Values estimated by a neural network for known or invented materials (not calculations)

Q: What does ML-r²SCAN with HSE06 band edges give for vanadium substituting for Zr in cubic Ra₆ZrO₈ (space group Fm3̄m) (remark: further charges may be stable)?
A: The (0/+) CTL below the CBM is 1.60 eV.

Q: What does ML-hybrid DFT (HSE06) give for a Te-on-Sb antisite defect in rhombohedral MgGa₄Sb₄Te (space group R3m) (remark: further charges may be stable)?
A: The (0/+) CTL below the CBM is 0.00 eV.

Task: estimate the ML-r²SCAN+rVV10 with HSE06 band edges result for Rh substituting for Al in monoclinic GaAlTe₃ (space group Cc) (remark: further charges may be stable).
Answer: (0/+) CTL below the CBM 1.40 eV

Q: What does ML-DD-RSH-CAM give for interstitial H in YNiSb (space group F-43m) (remark: further charges may be stable)?
A: The (0/+) CTL below the CBM is 0.06 eV.

Task: estimate the ML-hybrid DFT (HSE06) result for Y on Ni's site in MgNi3O4 (space group Cm) (remark: further charges may be stable).
Answer: (0/+) CTL below the CBM 0.42 eV

Q: What does ML-hybrid DFT (HSE06) give for the Cu interstitial in monoclinic MoO₃ (molybdenum(VI) oxide) (space group P2₁/m) (remark: further charges may be stable)?
A: The (0/+) CTL below the CBM is 0.59 eV.

Q: What does ML-r²SCAN+rVV10 with HSE06 band edges give for Br substituting for S in trigonal PtS₂ (platinum(IV) sulfide) (space group P3̄m1) (remark: further charges may be stable)?
A: The (0/+) CTL below the CBM is 0.33 eV.

Q: What does ML-r²SCAN with HSE06 band edges give for interstitial S in Ca2SnS4 (space group Pnma) (remark: further charges may be stable)?
A: The (0/+) CTL below the CBM is 2.66 eV.

Q: What does ML-r²SCAN+rVV10 with HSE06 band edges give for a Se monovacancy in rhombohedral BSe (boron monoselenide) (space group R3̄m) (remark: further charges may be stable)?
A: The (0/+) CTL below the CBM is 2.32 eV.

Q: What does ML-hybrid DFT (HSE06) give for a N self-interstitial in orthorhombic Ca₂Zn₃Sn₅N₁₀ (space group Pna2₁) (remark: further charges may be stable)?
A: The (0/+) CTL below the CBM is 0.30 eV.

Task: estimate the ML-hybrid DFT (HSE06) result for Nb on Sn's site in HfNiSn (space group F-43m) (remark: further charges may be stable).
Answer: (0/+) CTL below the CBM 0.11 eV

Q: What does ML-hybrid DFT (HSE06) give for Sn on Al's site in AgCaAlTe3 (space group Cm) (remark: further charges may be stable)?
A: The (0/+) CTL below the CBM is 0.98 eV.

Q: What does ML-r²SCAN with HSE06 band edges give for Fe substituting for Sn in monoclinic ZrZn₂Re₄SnO₂₀ (space group P2₁) (remark: further charges may be stable)?
A: The (0/+) CTL below the CBM is 3.79 eV.

Q: What does ML-r²SCAN with HSE06 band edges give for S on F's site in Ba3HfF10 (space group Cmcm) (remark: further charges may be stable)?
A: The (0/+) CTL below the CBM is 5.25 eV.

Q: What does ML-hybrid DFT (HSE06) give for As substituting for Sn in monoclinic BaSn₂O₃ (space group C2/c) (remark: further charges may be stable)?
A: The (0/+) CTL below the CBM is 0.29 eV.

Task: estimate the ML-r²SCAN with HSE06 band edges result for F on O's site in PbUO4 (space group Pbcm) (remark: further charges may be stable).
Answer: (0/+) CTL below the CBM 1.53 eV

Task: estimate the ML-hybrid DFT (HSE06) result for Nd substituting for Cd in tetragonal ordered Mg₀.₄Cd₀.₂Zn₀.₄Te (space group I4̄m2) (remark: further charges may be stable; 4f levels left out).
Answer: (0/+) CTL below the CBM 0.16 eV

Task: estimate the ML-hybrid DFT (HSE06) result for N substituting for O in monoclinic ordered Mg₀.₈Zn₀.₂O (space group C2/m) (remark: further charges may be stable).
Answer: (0/+) CTL below the CBM 4.39 eV

Task: estimate the ML-r²SCAN with HSE06 band edges result for an Al-on-Ga antisite defect in triclinic ordered Ga₁.₇₅Al₀.₂₅O₃ (space group P1̄) (remark: further charges may be stable).
Answer: (0/+) CTL below the CBM 3.74 eV

Task: estimate the ML-DD-RSH-CAM result for Cl substituting for O in cubic BaO (barium monoxide) (space group Fm3̄m) (remark: further charges may be stable).
Answer: (0/+) CTL below the CBM 0.22 eV

Q: What does ML-hybrid DFT (HSE06) give for Sc on Mo's site in Sc2MoO5 (space group C2/m) (remark: further charges may be stable)?
A: The (0/+) CTL below the CBM is 1.64 eV.

Task: estimate the ML-hybrid DFT (HSE06) result for S substituting for N in monoclinic Sr₂GaGeN (space group P2₁/m) (remark: further charges may be stable).
Answer: (0/+) CTL below the CBM 0.02 eV

Task: estimate the ML-hybrid DFT (HSE06) result for Ni substituting for Mg in tetragonal AgMg₂GaTe₄ (space group I4̄) (remark: further charges may be stable).
Answer: (0/+) CTL below the CBM 2.05 eV

Task: estimate the ML-hybrid DFT (HSE06) result for F substituting for S in orthorhombic SiSeS (space group Cmmm) (remark: further charges may be stable).
Answer: (0/+) CTL below the CBM 1.88 eV